# Properties predicted by machine learning for known or invented materials

Q: What does ML-r2SCAN+rVV10 give for Sb6BiTe3Se2 (space group C2/m)?
A: The spectral width of the hyperbolic regime is 0.00 eV.

Q: What does ML-r²SCAN give for Mg4Zr3TaV2Zn2Ag6 (space group Cmmm)?
A: The spectral width of the hyperbolic regime is 0.00 eV.

Q: What does ML-r2SCAN+rVV10 give for Ta13W3 intermetallic (space group Amm2)?
A: The spectral width of the hyperbolic regime is 0.00 eV.

Q: What does ML-r²SCAN give for Ti4IrCu intermetallic (space group Cmmm)?
A: The spectral width of the hyperbolic regime is 0.00 eV.

Task: estimate the ML-r²SCAN result for La3PdGa intermetallic (space group Pnma).
Answer: spectral width of the hyperbolic regime 0.00 eV

Q: What does ML-r²SCAN give for Ba2ScRu2 intermetallic (space group Immm)?
A: The spectral width of the hyperbolic regime is 0.00 eV.

Q: What does ML-r²SCAN give for Ca2InSn8Ru8Au3 (space group P4/mmm)?
A: The spectral width of the hyperbolic regime is 0.00 eV.

Q: What does ML-r²SCAN give for Zr4Ti6Cr8CuC16 (space group P1)?
A: The spectral width of the hyperbolic regime is 0.00 eV.

Q: What does ML-r2SCAN+rVV10 give for La2PbSb4 (space group P-4m2)?
A: The spectral width of the hyperbolic regime is 0.20 eV.

Q: What does ML-r²SCAN give for Bi2Ag intermetallic (space group C2/m)?
A: The spectral width of the hyperbolic regime is 0.00 eV.

Task: estimate the ML-r²SCAN result for ZrSc3 intermetallic (space group I4/mmm).
Answer: spectral width of the hyperbolic regime 0.00 eV

Task: estimate the ML-r²SCAN result for Sc3Rh4Sn intermetallic (space group Pm).
Answer: spectral width of the hyperbolic regime 0.00 eV

Q: What does ML-r²SCAN give for the strontium magnesium aluminum silicide Sr3MgAl3Si2 (space group P-62m)?
A: The spectral width of the hyperbolic regime is 0.00 eV.

Q: What does ML-r2SCAN+rVV10 give for Ba4Ni2RhCu intermetallic (space group P-6m2)?
A: The spectral width of the hyperbolic regime is 0.00 eV.

Task: estimate the ML-r²SCAN result for Zr2GeSi (space group P21/m).
Answer: spectral width of the hyperbolic regime 0.00 eV

Task: estimate the ML-r²SCAN result for the strontium palladium gold germanide SrPdAuGe2 (space group P4/nmm).
Answer: spectral width of the hyperbolic regime 0.00 eV